Surrogate-model predictions

With surrogate r2SCAN+rVV10, we obtain for a film of orthorhombic LaAsTe (001) on rhombohedral BiI3 (0001) a W_sep of 0.35 J/m².

With surrogate r2SCAN+rVV10, we obtain for a film of B2 TiTc (110) on cubic Ca (110) a W_sep of 1.96 J/m².

Calculations on P21/m MoTe2(001) on I4/mcm Ta2B(211) with surrogate r2SCAN+rVV10 yield a W_sep of 1.55 J/m².

Calculations on a film of tetragonal Co2B (110) on rhombohedral Y2C (10-14) with surrogate r2SCAN+rVV10 yield a W_sep of 3.83 J/m².